Neural-network predictions for real and hypothetical materials (not first-principles results):

the PdSn/β-Ga2O3(-201) metal-semiconductor junction was studied in ML-r2SCAN with HSE06 band edges (remark: this method failed a lab check), where its n-type Schottky barrier equals 0.73 eV.